Rough figures, taken from calculations and perturbed at random

At the approximate HSE06 level, As substituting for B with the Si-on-B substitution as its nearest neighbour in zinc-blende BAs shows a neutral binding energy of 0.7 eV.
According to approximate HSE06, a complex of F at a site normally held by O and Zr at a site normally held by Al at nearest-neighbour separation in alpha-Al2O3 (space group R-3c) has a +2/+1 thermodynamic level (from VBM) of 5.66 eV.
According to approximate HSE06, Li on Ga's site next to interstitial F in wurtzite GaN (space group P63mc) (remark: Li_Ga–F_i(0) can rearrange into a lower defect; Li_Ga–F_i can rearrange into a lower defect; F_i can rearrange into a lower defect) has a binding energy (attraction positive) for Li_Ga(-1) + F_i(+1) → Li_Ga–F_i(0) of 2.54 eV.
According to approximate HSE06, a complex of a F_i interstitial and an O_i interstitial in germanium has a defect-pair binding energy for F_i(+1) + O_i(0) → F_i–O_i(+1) of 0.48 eV.
At the approximate r2SCAN level, Ca(i) in the +2 charge state in ZrO2 (space group P21/c) (monoclinic) shows a kinetic barrier to long-range diffusion (within the (-1 0 2) plane) of 2.67 eV.
According to approximate HSE06, Mg occupying one Hf site adjacent to the C_O substitutional defect in Hf0.5Zr0.5O2 in hafnia's polar orthorhombic form, with Hf and Zr in alternate (001) planes has a transition level below conduction band (-1/-2) of 2.45 eV.
According to approximate HSE06, the C_O-Ti_Hf pair in HfO2 (space group Pca21) has a location of ε(+2/-2) above the valence band edge of 2.5 eV.
According to approximate HSE06, Mo interstitial with charge +1 in 4H-SiC (unpaired electrons: 1) has a migration barrier (within the (0 0 1) plane) of 3.3 eV.
According to approximate HSE06, a complex of a C_O substitution and F replacing an O atom in bixbyite In2O3 (space group Ia-3) (remark: the host may rearrange around C_O–F_O(+5); C_O–F_O(+5) may not be converged; the host may rearrange around C_O(+4)) has a binding energy (attraction positive) for C_O(+4) + F_O(+1) → C_O–F_O(+5) of -1.33 eV.
At the approximate HSE06 level, the nearest-neighbour configuration of the Li_i defect and Li occupying one Ga site in β-Ga2O3 shows a E_B (neutral) of 4.4 eV.
According to approximate r2SCAN, lanthanum migration by the interstitial mechanism in InGaZnO4 (space group P2/m) (ordered crystalline, charge +3) (remark: In r2SCAN another form that isn't compact lies up to 0.5 eV below the one that the barrier counts from) has a diffusion barrier (along [0 1 0]) of 1.51 eV.
At the approximate HSE06 level, the Ca_Al-Ge_Al complex in wurtzite AlN shows a binding energy associated with Ca_Al(0) + Ge_Al(+1) → Ca_Al–Ge_Al(+1) of 0.01 eV.
At the approximate HSE06 level, an Au atom occupying a Si site next to interstitial Fe in silicon (remark: at or just beyond a band edge in HSE06) shows a E(+2/+1) − E_VBM of -0.01 eV.
At the approximate r2SCAN level, interstitially diffusing Co [+3] in Y3Al5O12 (space group Ia-3d) (garnet, unpaired electrons: 4) shows an activation energy for migration (in all three dimensions) of 1.06 eV.
According to approximate HSE06, interstitial Li immediately neighbouring the Mg-on-Si substitution in quartz (SiO2) (space group P3221) has a +1/0 ionization level above the VBM of 1.18 eV.
At the approximate HSE06 level, Y on Ca's site next to a vacancy of F in fluorite CaF2 shows a binding energy of the complex formed via Y_Ca(+1) + v_F(0) → Y_Ca–v_F(+1) of 0.07 eV.
According to approximate HSE06, the nearest-neighbour pair of one H atom in an interstitial position and B occupying one Si site in SiGe, ordered as zinc blende (the real alloy is random) (remark: B_Si–H_i(0) can rearrange into a lower defect; B_Si–H_i(-2) can rearrange into a lower defect; at or just beyond a band edge in HSE06) has a transition level above valence band (0/-2) of 0.87 eV.